cubic Ho₄Ir₇Si₆ (Im-3m) by ML-r²SCAN => interband ε2 (5 eV) 11.2
monoclinic HgSn₃SbAs (P2₁/m) by ML-r2SCAN+rVV10 => interband ε2 (3 eV) 10.7
orthorhombic MgCrN₂ (Pna2₁) by ML-r²SCAN => widest phonon gap 47 cm-1
orthorhombic Ca₃Ti₂O₇(100)/cubic NaF(100) junction by ML-r2SCAN+rVV10 with HSE06 band edges => conduction offset (film less substrate) -1.66 eV
monoclinic BiGe₆Te₅ (C2/m) by ML-r2SCAN+rVV10 => resistivity times mean free path along worst axis 23.1 ×10⁻¹⁶ Ω m²
orthorhombic MgRhGe₃ (Cmmm) by ML-r²SCAN => resistivity times mean free path 18.5 ×10⁻¹⁶ Ω m²
CoIn2Te4 (I-42m) by ML-r2SCAN+rVV10 => cohesive energy 3.17 eV/atom
triclinic C₁₄H₂₀IAs (P-1) by ML-r2SCAN+rVV10 shifted to the HSE06 gap => birefringence at 589 nm 0.192
monoclinic Rb₂CeYO₄ (P2/m) by ML-r2SCAN+rVV10 shifted to the HSE06 gap => onset of direct absorption at 1 per μm 2.77 eV
monoclinic C₇H₅InNSe (P2₁) by ML-r2SCAN+rVV10 shifted to the HSE06 gap => onset of direct absorption at 10 per μm 3.28 eV
monoclinic AuSn₂Nb₄ (Cc) by ML-r2SCAN+rVV10 => volume 19.3 Å³ per atom
orthorhombic CaMg₁₄Cu (Amm2) by ML-r²SCAN => lowest plasmon 10.9 eV